Estimates, from a fitted model

Table. ML-estimated volume per atom V₀ [Å³].
La3BiWO9: 14.66
V9B2H2S2F2: 10.77
Ca₃Cl₂O₂: 18.28
Pb₃Sn₃S₉IO₄: 24.7
Sr₂MnTeO₆: 12.98
RbY2SeO3F5: 15.51
Sr₀.₆₇Ba₁.₃₃CoO₂Cu₂S₂: 16.95
As₃Os: 18.11